Rough figures, taken from calculations and perturbed at random

Calculations on Ga on the Hf sublattice and Y on the Zr sublattice side by side in Hf0.5Zr0.5O2 in hafnia's polar orthorhombic form, with Hf and Zr in alternate (001) planes with approximate HSE06 (remark: Ga_Hf–Y_Zr(-4) can rearrange into a lower defect; some electrons of Ga_Hf–Y_Zr(-4) may be the host's own; the host may rearrange around Ga_Hf–Y_Zr(-4); some electrons of Ga_Hf(-3) may be the host's own; the host may rearrange around Ga_Hf(-3)) yield a binding energy evaluated at the conduction band's bottom of -0.74 eV.

Calculations on the Al_Si-Si_C complex in 4H-SiC with approximate HSE06 yield a reaction energy gain for Al_Si(-1) + Si_C(+1) → Al_Si–Si_C(0) of 0.71 eV.

Calculations on a nearest-neighbor pair of a nitrogen vacancy and manganese in place of one gallium atom in wurtzite GaN with approximate HSE06 yield a binding energy (positive if they attract) (Mn_Ga(+2) + v_N(+1) → Mn_Ga–v_N(+3)) of 0.29 eV.

With approximate HSE06, we obtain for Ca on the Al sublattice adjacent to the Hf_Al substitutional defect in wurtzite AlN a binding energy (positive if they attract) (Ca_Al(-1) + Hf_Al(+1) → Ca_Al–Hf_Al(0)) of 0.22 eV.

Calculations on the 1NN complex of O substituting for C with an extra C atom between lattice sites in diamond with approximate HSE06 yield a binding energy when E_F lies at the valence band's top of 6.1 eV.

With approximate HSE06, we obtain for a complex of Hf replacing an In atom and Zr substituting for In in bixbyite In2O3 a binding energy for E_F pinned at the host's own trapped hole's level of -0.56 eV.

Calculations on a nearest-neighbor pair of substitutional N on the O sublattice and Ge at a Zr site in monoclinic ZrO2 with approximate HSE06 (remark: the host may rearrange around Ge_Zr–N_O(+7); Ge_Zr–N_O(+7) may not be converged) yield a pair binding energy at total charge +7 of 1.53 eV.

With approximate HSE06, we obtain for the Cl_S-H_i pair in bulk 2H-WS2 a binding energy (positive if they attract) (Cl_S(0) + H_i(-1) → Cl_S–H_i(-1)) of 0.68 eV.

Calculations on the nearest-neighbour pair of C on the As sublattice and a single As atom replacing Ga in zinc-blende GaAs with approximate HSE06 yield a binding energy associated with As_Ga(+2) + C_As(-1) → As_Ga–C_As(+1) of 0.35 eV.

With approximate HSE06, we obtain for the V_Mo defect next to O on the S sublattice in 2H-MoS2 in P63/mmc a binding energy (attraction positive) for O_S(0) + v_Mo(-2) → O_S–v_Mo(-2) of 0.69 eV.

Calculations on the Zr_Si substitutional defect and S substituting for O on neighbouring sites in quartz (SiO2) in P3221 with approximate HSE06 yield a binding energy evaluated at mid-gap of 0.18 eV.

With approximate HSE06, we obtain for Li at an interstitial site and Ag at a site normally held by Zn side by side in zincite (ZnO) a binding energy of the 0 complex of 1.01 eV.

Calculations on the nearest-neighbour pair of the Zn_Ga substitutional defect and In on the Ga sublattice in β-Ga2O3 in C2/m with approximate HSE06 yield a complex binding energy with E_F at the host's own trapped hole's level of -0.01 eV.

Calculations on boron on the magnesium site beside aluminum substituting for magnesium in rock-salt MgO with approximate HSE06 (remark: Al_Mg–B_Mg(-1) has rearranged away from the named sites; Al_Mg–B_Mg can rearrange into a lower defect; some electrons of B_Mg(-2) may be the host's own) yield a binding energy of the complex formed via Al_Mg(+1) + B_Mg(-2) → Al_Mg–B_Mg(-1) of 1.35 eV.

With approximate HSE06, we obtain for Al at a Si site beside an Al atom occupying a Si site in sinoite (Si2N2O) a binding energy of the -1 complex of 0.65 eV.

With approximate HSE06, we obtain for a nearest-neighbor pair of tin on the hafnium site and barium replacing a hafnium atom in monoclinic HfO2 (remark: some electrons of Ba_Hf–Sn_Hf(-4) may be the host's own; the host may rearrange around Ba_Hf–Sn_Hf(-4)) a binding energy (positive if they attract) (Ba_Hf(-2) + Sn_Hf(-2) → Ba_Hf–Sn_Hf(-4)) of -0.11 eV.

With approximate HSE06, we obtain for C on Ge's site next to a vacancy of Ge in Ge-I a binding energy in the neutral charge state of 0.09 eV.

Calculations on a Hf atom occupying a La site next to Hf on the La site in hexagonal La2O3 with approximate HSE06 yield a binding energy (positive if they attract) (Hf_La(-1) + Hf_La(+1) → Hf_La–Hf_La(0)) of 0.61 eV.

Calculations on a complex of the O vacancy and a vacant O site in quartz-type GeO2 with approximate HSE06 (remark: v_O–v_O(+2) may not be converged) yield a pair binding energy at total charge +2 of 0.85 eV.

With approximate HSE06, we obtain for Ga on Si's site next to Ga on Si's site in diamond cubic Si in Fd-3m a binding energy, neutral complex from neutral partners of 1.03 eV.

Calculations on the nearest-neighbour pair of substitutional Si on the Al site and C on the O sublattice in α-Al2O3 with approximate HSE06 yield a fixed-charge binding energy for C_O(+1) + Si_Al(+1) → C_O–Si_Al(+2) of 0.47 eV.